# ML estimates for materials that may not exist

ML-r2SCAN+D3 predicts that amorphous Ge28Si7S43Se22 (remark: a learned potential made the glass) has an estimated band gap Eg excluding band-tail states of 2.06 eV.
ML-hybrid DFT (HSE06) gives non-crystalline Si0.77Sc0.21Ti0.02O1.007N0.592 (remark: a learned potential made the glass) an estimated electronic band gap taking tail states into account of 3.93 eV.
ML-hybrid DFT (HSE06) gives non-crystalline (SiO2)0.649(SrO)0.32(Y2O3)0.031 (remark: a learned potential made the glass) an estimated electronic band gap taking tail states into account of 5.48 eV.
ML-DFT (r2SCAN) predicts that non-crystalline (La2O3)0.406(SiO2)0.551(Y2O3)0.043 (remark: a learned potential made the glass) has an estimated electronic band gap taking tail states into account of 4.43 eV.